Every entry in this file is a machine-learned estimate of what the listed functional would return, not a calculated or measured result. Some random noise has been added.

The predicted interstitial-to-cluster binding energy for the B3V complex in diamond-cubic Ge after capturing the W_i defect (remark: all defects neutral), using ML-estimated hybrid DFT (HSE06), is 5.30 eV.
The ML-estimated hybrid DFT (HSE06) binding energy (positive if they attract) (between neutral defects) for an indium–hafnium defect pair (In$_{\mathrm{Ge}}$–Hf$_{\mathrm{Ge}}$) in zinc-blende SiGe (alloy in an ordered configuration) is -0.1 eV.
For Mn on Ge's site next to interstitial Li in diamond-cubic Ge (Fd-3m), the binding energy Eb (energy released on pairing) for neutral pair from neutral constituents at the ML-estimated hybrid DFT (HSE06) level of theory is 1.6 eV.
Modelling calcium substituting for germanium paired with a carbon interstitial in zinc blende SiGe (modeled as an ordered alloy) with ML-estimated hybrid DFT (HSE06), one finds that the pairing energy for neutral pair from neutral constituents (positive if bound) is 1.56 eV.
The ML-estimated hybrid DFT (HSE06) data give the interstitial binding energy (relative to the existing neutral cluster and a distant neutral interstitial, positive if bound) for interstitial tungsten held at a vacancy whose nearest neighbours include three Te in diamond cubic Si (Fd-3m) as 1.54 eV.
The short answer is that the ML-estimated hybrid DFT (HSE06) association energy for neutral defects (energy cost of separating the pair) for the Mo_Ge–N_Ge center in diamond-cubic Ge is 2.4 eV.
[ML-estimated hybrid DFT (HSE06)] The Eb (positive = bound) for neutral defects for a defect pair of Ti at an interstitial site and substitutional W in Si (elemental silicon) is 2.0 eV.
With the ML-estimated hybrid DFT (HSE06) functional, the total binding energy (fully separated minus clustered, neutral charge states throughout) for the Sb2P2V cluster in elemental silicon works out to 6.5 eV.
For reference, the ML-estimated hybrid DFT (HSE06) association energy (positive means attraction) for neutral defects for the (In(Si)–Cr(Si)) defect complex in zinc blende Si₀.₅Ge₀.₅ (an ordered alloy) is about 0.6 eV.
For the binding energy (positive if they attract) (between neutral defects) for interstitial B next to interstitial Zr in diamond-cubic Ge (Fd-3m), the ML-estimated hybrid DFT (HSE06) value is about 2.38 eV.
